crystal  symmetry  case  method  formation energy E_f [eV]
Ba3InP3  #64  neutral vacant barium site, Ba-rich conditions  ML-r2SCAN+rVV10  4.6
Ni6O29Sr18  #47  neutral vacant strontium site, Sr-rich conditions  ML-r²SCAN  7.2
Hf26Sc2Mo4C19N13  P4/mmm  neutral N vacancy, N-rich  ML-r²SCAN  1.2
LaNb3O9  #11  neutral vacant niobium site, Nb-rich conditions  ML-r²SCAN  13.5
BCa2HN2  #166  neutral vacant hydrogen site, H-rich conditions  ML-r²SCAN  2.1
In35NiGe11  Cmmm  neutral Ge vacancy, Ge-rich  ML-r²SCAN  0.1
Hf5In5Ru8  #87  neutral vacant hafnium site, Hf-rich conditions  ML-r²SCAN  4.0
AlCuSiTe4  #82  neutral vacant silicon site, Si-rich conditions  ML-r²SCAN  2.0
GaMg2Rh3  #166  neutral vacant rhodium site, Rh-rich conditions  ML-r²SCAN  1.4
Ti3CuC2  P63/mmc  neutral C vacancy, C-rich  ML-r²SCAN  2.3
Ge10In9Ti10  #4  neutral vacant titanium site, Ti-rich conditions  ML-r²SCAN  1.5
ordered Hf0.75Ti0.25Se2  #166  neutral vacant hafnium site, Hf-rich conditions  ML-r2SCAN+rVV10  6.9